Predictions of a model fitted to DFT for real and hypothetical materials (not simulated directly).

compound  space group  case  functional  remark  result
KNiPS4  Pna21  -  ML-r²SCAN+U  -  bulk modulus K 16.3 GPa
monoclinic Ga₂MgBa₂P₄  C2/m, monoclinic  Li atom occupying a Mg lattice site, in the growth that favours it most  ML-r²SCAN with HSE06 band edges  further charges may be stable  ΔHf (EF = E_VBM + Eg/2) 0.48 eV
RhVOs2  P21  -  ML-DFT (r2SCAN)  -  elastic shear modulus 162 GPa
rhombohedral TiBaN₂  R-3m, rhombohedral  (0001) surface plane  an ML model of the study of adsorption in HSE06+D4 (starting from r²SCAN's structures)  -  H adsorption energy (HSE06+D4) -0.47 eV
Ca2TiSe4  C2/m  (010) surface  ML-r²SCAN+rVV10  -  surface energy σ 0.50 J m⁻²
amorphous Ta88Si12 oxynitride with 76% N  -  -  ML-DFT (r2SCAN)  a learned potential made the glass  ε(0) 24.2
P-3m1 Co2AlSi2(0001) on I4/mcm Fe2B(101)  -  -  ML-r²SCAN+rVV10  this method failed a lab check  work of separation W_sep 3.56 J m⁻²
BaCa7W8O32  P-4  -  ML-hybrid DFT (HSE06)  -  estimated E_gap 5.62 eV
orthorhombic AlGe₃N₅  Pmn2₁, orthorhombic  N self-interstitial  ML-r²SCAN with HSE06 band edges  further charges may be stable  acceptor level (0/-1) above Ev 2.38 eV
trigonal Ra₃SeS₂  P-3m1, trigonal  S monovacancy  ML-hybrid DFT (HSE06)  further charges may be stable  donor level (+1/0) above Ev 2.87 eV
trigonal Ru₂IrFe₄MnY₄O₂₀  P31m, trigonal  -  ML-r²SCAN+U  -  formation enthalpy -2.30 eV per atom
monoclinic WCsOF₆  Cm, monoclinic  (11-2) surface plane  ML-r²SCAN+rVV10  -  surface energy σ 0.18 J m⁻²
cubic Pd₃CaSe₄  Pm-3n, cubic  (210) surface plane  ML-DFT (r2SCAN)  -  surface energy σ 0.68 J m⁻²
InAs0.6875P0.3125/GaAs0.1875Sb0.8125 on InP(110)  -  -  ML-HSE06 + spin-orbit coupling  this method failed a lab check  valence band offset of InAs₀.₆₈₇₅P₀.₃₁₂₅ with respect to GaAs₀.₁₈₇₅Sb₀.₈₁₂₅ -0.69 eV
ScS₃(001) (P2₁/m) covered by tetragonal CuAu(110)  -  -  ML-r²SCAN+rVV10 with HSE06 band edges  this method failed a lab check  electron barrier height 0.32 eV
tetragonal Gd₈Si₂Sb₃As₃O₃₂  P-4m2, tetragonal  -  ML-DFT (r2SCAN)  -  electron band mass 0.61 m₀